A fitted model's guesses (not first-principles results).

FrK₂Sb in Fm-3m, #225, Sn_Sb center, at the chemical potential limit most favorable to the defect | ML-r²SCAN+rVV10 with HSE06 band edges (remark: further charges may be stable) | midgap formation energy: 0.4 eV
Ba₂MgGe₂Se₇ in P-42₁m, #113, v_Se center, at the chemical potential limit most favorable to the defect | ML-r²SCAN with HSE06 band edges (remark: further charges may be stable) | midgap formation energy: 1.0 eV
Mg₃TeSe₂ in Cc, #9, Seᵢ center, at the chemical potential limit most favorable to the defect | ML-r²SCAN+rVV10 with HSE06 band edges (remark: further charges may be stable) | midgap formation energy: 2.3 eV
LaScSe₃ in P2₁/c, #14, v_Se center, at the chemical potential limit most favorable to the defect | ML-r²SCAN+rVV10 with HSE06 band edges (remark: further charges may be stable) | midgap formation energy: 0.7 eV
Ag₂SnSeS₂ in Imm2, #44, v_Se center, at the chemical potential limit most favorable to the defect | ML-r²SCAN+rVV10 with HSE06 band edges (remark: further charges may be stable) | midgap formation energy: 1.2 eV
TlBa₂RuO₆ in C2/m, #12, Ba_Ru center, at the chemical potential limit most favorable to the defect | ML-r²SCAN with HSE06 band edges (remark: further charges may be stable) | midgap formation energy: 5.4 eV
beta-Bi₂O₃, Niᵢ center, at the chemical potential limit most favorable to the defect | ML-r²SCAN with HSE06 band edges (remark: further charges may be stable) | midgap formation energy: 0.3 eV
ordered Cd₀.₅Zn₀.₅Te in R3m, #160, Hᵢ center, at the chemical potential limit most favorable to the defect | ML-r²SCAN+rVV10 with HSE06 band edges (remark: further charges may be stable) | midgap formation energy: 2.0 eV
BiScS3 in P21/m, Mg on Sc's site, in the growth that favours it most | ML-r²SCAN+rVV10 with HSE06 band edges (remark: further charges may be stable) | midgap formation energy: 0.1 eV
In2SnO5 in Cmcm, Mn on In's site, in the growth that favours it most | ML-r²SCAN with HSE06 band edges (remark: further charges may be stable) | midgap formation energy: 0.1 eV
SnTi3O8 in Immm, interstitial Sn, in the growth that favours it most | ML-r²SCAN with HSE06 band edges (remark: further charges may be stable) | midgap formation energy: -0.6 eV
ordered In₀.₅Ga₀.₅P in P-4m2, #115, Rh_Ga center | an ML model of the study of a defect (r²SCAN, against HSE06's band edges, with one trapped carrier's self-interaction removed) (remark: further charges may be stable) | E_form (mid-gap Fermi level, growth conditions favoring the defect): 2.2 eV